Estimates, from a fitted model

Each compound, then its ML-estimated Poisson's ratio
Hf2 In3 O2 Zr3, 0.30
CaSO3, 0.29
C3 Gd2, 0.26
C2 Mn1 Mo2 Ti1, 0.26
Ti3Si0.7Ge0.3C2 (P6_3/mmc, No. 194), 0.20
C1 Ho1 P1 Ru2 (Cmcm, No. 63), 0.28
Ni1 Sb3, 0.29
I2 Pt1, 0.28
Hf5Sb3O, 0.31
Cd2 Cu1, 0.33
K0.9Na0.1, 0.35
Mg2 Nb2 Pd3 Sr2 Zr2, 0.31
Pd1 Ru5 Zr2, 0.31
Ga6 H13 N4 Si3, 0.25
Ta0.75Nb0.25TiMo (Im-3m, No. 229), 0.35
Ir2 N1 Ti4, 0.29
N2Te12O25, 0.28
N1 Sr4 Ti2 V3, 0.28
Zr0.97Hf0.03N0.935, 0.25
I1 Li3 O4 W1, 0.28
Cu3 P2, 0.32
F18 Ni3 S2, 0.25
Ga2 O7 Sm2 Sr1, 0.27
Al1 Gd1 Re2, 0.29
LaAlRh4, 0.33
P1 Te1, 0.25
F2, 0.27